Rough figures, taken from calculations and perturbed at random.

What does approximate r2SCAN give for the relative energy (Ge site in the 2nd Ge atomic layer vs. main interface site) of Bi in place of Ge at the interface of GaAs on Ge(001) (1.55×10¹⁴ per cm²)? about 0.09 eV.
For the hole injection barrier for a film of Cd on ZnTe(001) (remark: this method failed a lab check: a barrier's change between two contacts on one III–V crystal; this method failed a lab check: a barrier's change between two nitrides or other such compounds on Si or Ge), the approximate r2SCAN with HSE06 band edges value is 0.83 eV.
According to approximate HSE06, the association energy for neutral defects (positive means attraction) for B on Si's site next to C on Si's site in beta-Si3N4 (P63/m) equals about 0.82 eV.
Going by approximate HSE06, the association energy for neutral defects (positive means attraction) for C on P's site next to a vacancy of In in zinc-blende InP (F-43m) (remark: C_P–v_In(0) can rearrange into a lower defect; C_P–v_In can rearrange into a lower defect; v_In(0) can rearrange into a lower defect; the host may rearrange around v_In(0); v_In can rearrange into a lower defect) should be about 2.2 eV.
Question: For an interstitial fluorine impurity at the film-substrate interface of GaAs on Ge(001) (1.55×10¹⁴ cm⁻²), what is the partitioning energy (bulk GaAs minus bulk Ge) in approximate r2SCAN? Answer: about -0.3 eV.
For the H_i–Hf_Al complex in sapphire (aluminium oxide), the approximate PBE0 association energy for Hf_Al^{•} + H_i^{•} -> (Hf_Al–H_i)^{••} (positive means attraction) is about -0.20 eV.
As for substitutional B on the Al or Ga site at the Al0.5Ga0.5As/GaAs(001) heterointerface (1.56×10¹⁴ cm⁻²), the impurity segregation energy (interface minus bulk Al0.5Ga0.5As) with approximate HSE06 comes out at -0.04 eV.
The entry for the Ta_Hf–Ga_Hf complex in HfZrO4 (hafnium zirconate) (No. 7, ordered alloy) (remark: the host may rearrange around Ga_Hf–Ta_Hf(+2); the host may rearrange around Ga_Hf(+1)) records the approximate HSE06 association energy for Ga_Hf^{•} + Ta_Hf^{•} -> (Ga_Hf–Ta_Hf)^{••} (positive means attraction) as 0.34 eV.
The energy barrier for migration along [0 1 0] obtained with approximate HSE06 for antimony hopping between interstitial positions in ordered crystalline indium gallium zinc oxide (q=+5) (remark: In r2SCAN a form with the displaced host atom further from the guest, or the host further rearranged, lies up to 0.8 eV below the lowest compact form; The lowest form's or the saddle's largest moves, in the smaller cell and then in HSE06, add up to over 0.8 Å, so HSE06's value is less sure) is 2.3 eV.
Within the approximate r2SCAN approximation, the energy difference ΔE (In site in the bulk-like region of In0.25Ga0.75As minus main interfacial site) for substitutional Be on the Ga or In site at the In0.25Ga0.75As/GaAs(001) heterointerface (1.56×10¹⁴ cm⁻²) takes the value about 0.02 eV.
The value we adopt for the approximate r2SCAN (1+/0) donor level above the valence band of C on N's site in β-Si3N4 (P63/m) is 0.91 eV.
Our approximate HSE06 estimate of the partitioning energy (bulk In0.5Ga0.5As minus bulk InP) for substitutional Al on the Ga or In site at the In0.5Ga0.5As/InP(001) heterointerface (1.43×10¹⁴ cm⁻²) is 0.18 eV.
